| Crystal | Method | Remark | Energy of formation ΔE_f [eV/atom] |
|---|---|---|---|
| amorphous Fe₀.₃₅Zr₀.₁₂B₀.₁₇H₀.₃₆ | ML-r2SCAN meta-GGA | a learned potential made the glass | -0.2 |
| amorphous Zn₀.₅₈Ga₀.₃₁Nb₀.₁₁O₁.₃₂ | ML-r2SCAN+rVV10 | a learned potential made the glass | -1.9 |
| amorphous Ge₀.₁As₀.₁₈Sb₀.₀₆Te₀.₆₆ | ML-r2SCAN+rVV10 | a learned potential made the glass | 0.1 |
| amorphous B₀.₆₄Nb₀.₃₆O₁.₈₆ | ML-r2SCAN+rVV10 | a learned potential made the glass | -2.6 |
| amorphous In₀.₆₇Zn₀.₂Al₀.₀₈Ga₀.₀₅O₁.₄ | ML-r2SCAN+rVV10 | a learned potential made the glass | -1.9 |
| amorphous In₀.₇₂Zn₀.₁₅Sc₀.₁₃O₁.₄₂₅ | ML-r2SCAN+rVV10 | a learned potential made the glass | -2.0 |
| amorphous Ge10Te81S9 | ML-r2SCAN+rVV10 | a learned potential made the glass | 0.1 |
| amorphous As28Se19Al18Te35 | ML-r2SCAN+rVV10 | a learned potential made the glass | -0.2 |
| amorphous Ta53Mo33Lu14 oxide | ML-r2SCAN+rVV10 | a learned potential made the glass | -2.9 |
| Co₀.₈₂Hf₀.₁₂Zr₀.₀₆ glass | ML-r2SCAN meta-GGA | a learned potential made the glass | 0.0 |
| amorphous Ti₀.₅₄Pb₀.₄₆O₁.₅₄ | ML-r2SCAN+rVV10 | a learned potential made the glass | -2.6 |
| amorphous Al₀.₂₇B₀.₃₄H₀.₃₉ (density 1.791 g/cm³) | ML-r2SCAN+rVV10 | a learned potential made the glass | -0.1 |
| Fe₀.₅₅Mn₀.₀₉B₀.₃₆ glass | ML-r2SCAN meta-GGA | a learned potential made the glass | 0.0 |
| amorphous Si₀.₇₄C₀.₀₅O₀.₀₆H₀.₁₅ (density 1.943 g/cm³) | ML-r2SCAN+rVV10 | a learned potential made the glass | 0.0 |
| amorphous P₀.₄₆Zn₀.₃₆Zr₀.₁₈O₁.₈₇ | ML-r2SCAN+rVV10 | a learned potential made the glass | -2.5 |
| amorphous In42Sn36W22 oxide | ML-r2SCAN+rVV10 | a learned potential made the glass | -1.9 |
| a-(ZnO)0.8(Ga2O3)0.081(GeO2)0.119 | ML-r2SCAN+rVV10 | a learned potential made the glass | -1.7 |
| amorphous Ge₀.₃Te₀.₄₁S₀.₂₉ | ML-r2SCAN+rVV10 | a learned potential made the glass | -0.1 |
| Fe₀.₆₃Co₀.₁₇B₀.₁₁P₀.₀₉ glass | ML-r2SCAN meta-GGA | a learned potential made the glass | 0.0 |
| amorphous Al88Sc12 oxide | ML-r2SCAN+rVV10 | a learned potential made the glass | -3.3 |
| amorphous Hf₀.₈₉Sc₀.₁₁O₁.₉₄₅ | ML-r2SCAN+rVV10 | a learned potential made the glass | -3.7 |
| amorphous Hf₀.₆₇Zr₀.₁₉W₀.₁Al₀.₀₄O₂.₀₈ | ML-r2SCAN+rVV10 | a learned potential made the glass | -3.5 |
| amorphous La33Ca27Hf23Si17 oxide | ML-r2SCAN+rVV10 | a learned potential made the glass | -3.5 |
| amorphous Ta₀.₆₇Zr₀.₂₅Ti₀.₀₈O₂.₃₃₅ | ML-r2SCAN+rVV10 | a learned potential made the glass | -3.2 |